# Surrogate-model predictions for known or invented materials (not calculations)

1L-HfSe$_{2}$ contacted by Re (0001); ML-r²SCAN+rVV10; ideal work of separation (unrelaxed): 1.24 J m⁻²
1L-InSe contacted by Os (10-10); ML-r²SCAN+rVV10; ideal work of separation (unrelaxed): 3.60 J m⁻²
1L-SnO contacted by PtTe; ML-r²SCAN+rVV10; ideal work of separation (unrelaxed): 0.28 J m⁻²
1L-phosphorene contacted by Sc (0001); ML-r²SCAN+rVV10; ideal work of separation (unrelaxed): 4.81 J m⁻²
1L-GaS contacted by Cu (110); ML-r²SCAN+rVV10; ideal work of separation (unrelaxed): 0.75 J m⁻²
1L-GaSe contacted by Ta (111); ML-r²SCAN+rVV10; ideal work of separation (unrelaxed): 5.28 J m⁻²
monolayer InSe on In(101); ML-r²SCAN+rVV10; ideal work of separation (unrelaxed): 0.35 J m⁻²
1L-WSSe (Se side down) contacted by HfSiS; ML-r²SCAN+rVV10; ideal work of separation (unrelaxed): 0.30 J m⁻²
monolayer ZrNCl on Fe(110); ML-r²SCAN+rVV10; ideal work of separation (unrelaxed): 0.44 J m⁻²
monolayer α-In2Se3 (tetrahedral In down) on Ti2CCl2; ML-r²SCAN+rVV10; ideal work of separation (unrelaxed): 0.22 J m⁻²
monolayer HfSe2 on Y(0001); ML-r²SCAN+rVV10; ideal work of separation (unrelaxed): 2.13 J m⁻²
monolayer PtSe2 on Zn(0001); ML-r²SCAN+rVV10; ideal work of separation (unrelaxed): 0.57 J m⁻²
1L-WSe$_{2}$ contacted by TiS$_{2}$; ML-r²SCAN+rVV10; ideal work of separation (unrelaxed): 0.31 J m⁻²
1L-SnS contacted by CoSi$_{2}$ (110); ML-r²SCAN+rVV10; ideal work of separation (unrelaxed): 1.46 J m⁻²
1L-ZrSe$_{3}$ contacted by VTe$_{2}$; ML-r²SCAN+rVV10; ideal work of separation (unrelaxed): 0.30 J m⁻²
1L-MoTe$_{2}$ contacted by VS$_{2}$; ML-r²SCAN+rVV10; ideal work of separation (unrelaxed): 0.35 J m⁻²